1. SnO2(100) (P4_2/mnm) with an AlSb(111)B (F-43m) overlayer: ML-r2SCAN+rVV10 with HSE06 band edges CBM of the film relative to the substrate 1.80 eV
2. Hf2N2S(0001) (P-3m1) with a PdS2(001) (Pbca) overlayer, lattice match 2: ML-r2SCAN+rVV10 with HSE06 band edges CBM of the film relative to the substrate -0.49 eV
3. FeF2(110) (P4_2/mnm) with a BaTe(100) (Fm-3m) overlayer: ML-r2SCAN+rVV10 with HSE06 band edges CBM of the film relative to the substrate -1.01 eV
4. R-3m KErTe2(10-14) on Fm-3m TmN(100): ML-r2SCAN+rVV10 with HSE06 band edges (remark: 4f levels left out) CBM of the film relative to the substrate 0.78 eV
5. HgCdTe2(100) (P-4m2) [zincblende (110)] with a GeO2(10-11) (P3_121) overlayer: ML-r2SCAN+rVV10 with HSE06 band edges CBM of the film relative to the substrate 1.61 eV
6. F-43m AlSb(100) on P3221 SiO2(10-11), fit 2: ML-r2SCAN+rVV10 with HSE06 band edges CBM of the film relative to the substrate -2.07 eV
7. CO2(001) (Pbca) with a B(01-12) (R-3m) overlayer: ML-r2SCAN+rVV10 with HSE06 band edges CBM of the film relative to the substrate -1.00 eV
8. CdP2(110) (Pna2_1) with a KCl(100) (Fm-3m) overlayer, lattice match 3: ML-r2SCAN+rVV10 with HSE06 band edges CBM of the film relative to the substrate 1.15 eV